Estimates only: a machine-learned model predicted what each named method would give, and no value below is a calculation or measurement. Some random noise has been added.

For reference, the estimated r2SCAN+rVV10 relaxed separation work (lower of the values for leaving the impurity on the film or on the substrate) for rutile-type TiO2(100) coated with Co(0001), with 0.13 ML of F at the boundary (remark: this method failed a lab check: a work of adhesion's change between two substrates) is 1.12 J/m2.
For the dopant segregation energy (positive if the dopant prefers the semiconductor interior to every interface site) of an interface between La5Si3 and SiGe(001) containing the Li_i defect (remark: an idealized interface), estimated r2SCAN yields about -0.61 eV.
For silicon with Re at a site normally held by Si sitting right next to vanadium at an interstitial site, the estimated HSE06 neutral-state binding energy is 2.44 eV.
Result for the Pt(111)-on-rhombohedral oxyfluoride-type YOF(0001) interface carrying 10.4 atoms/nm² of F (remark: not checked against measurements), estimated r2SCAN level, interfacial work of separation: 0.6 J/m2.
For the pair binding energy for the B_Zr substitutional defect with an interstitial Al atom as its nearest neighbour in HfZrO4 (remark: all defects neutral), the estimated HSE06 value is 6.91 eV.
Applied to CaF2(111) (fluorite structure) covered first with 7.9e14 N atoms per square centimetre and then with Mo(110) (remark: this method failed a lab check: a work of adhesion's change between two substrates), estimated r2SCAN+rVV10 gives the relaxed separation work (lower of the values for leaving the impurity on the film or on the substrate) as 0.5 J/m².
For Bi on the Ge sublattice in the interfacial region of Mo/Ge(001) (remark: an idealized interface), the estimated r2SCAN segregation energy (best interface site versus semiconductor bulk, negative values favour pile-up) is -1.2 eV.
